Surrogate-model predictions

We ran ML-HSE06 hybrid DFT on a carbon substitutional on oxygen complexed with interstitial copper in ferroelectric orthorhombic HfO2 (remark: shallow levels aren't counted) and found that its E(7+/5+) - E_VBM is 2.14 eV.

We ran ML-estimated HSE06 hybrid DFT on a germanium substitutional on aluminum complexed with a nickel substitutional on aluminum in alpha-Al2O3 (remark: shallow levels aren't counted) and found that its E(0/2-) - E_VBM is 5.94 eV.

We ran surrogate HSE06 hybrid DFT on a carbon substitutional on zinc complexed with a tantalum substitutional on zinc in ZnTe (remark: shallow levels aren't counted) and found that its E(+/-) - E_VBM is 1.56 eV.

We ran ML-estimated HSE06 hybrid DFT on a lithium substitutional on gallium complexed with interstitial nitrogen in monoclinic Ga2O3 (remark: shallow levels aren't counted) and found that its E(0/-) - E_VBM is 2.33 eV.

When F on N's site next to Si on B's site in h-BN (P63/mmc) is calculated with estimated HSE06 hybrid DFT (remark: shallow levels aren't counted), the E(+/0) - E_VBM is 3.93 eV.

When a manganese substitutional on titanium complexed with an oxygen vacancy in tetragonal TiSrO3 is calculated with ML-HSE06 hybrid DFT (remark: shallow levels aren't counted), the E(4+/3+) - E_VBM is 0.39 eV.